Co5Ti6Zn in P1; ML-r²SCAN; unscreened plasma frequency 2.37 eV
Cs2P2Sn in Ibam; ML-r2SCAN+rVV10; B0 19.8 GPa
Ac4AsP3 in Pm-3m, at 300 K; ML-r2SCAN+rVV10; monoisotopic lattice thermal conductivity 7.1 W/m·K
InAsO3 in R-3, (0001) surface, from the bulk band edges; ML-r²SCAN; ionization energy 5.93 eV
Ag9Ir3Mg3Pd in Cmcm; ML-r²SCAN; B0 121 GPa
Al2FMg6N in Fm-3m; ML-r²SCAN; formation enthalpy -0.67 eV per atom
Hf2Si/Ge (111) contact; ML-r²SCAN; specific interfacial energy 0.80 J m⁻²
W2Ni3Si in P63/mmc; ML-r²SCAN; estimated band gap 0.00 eV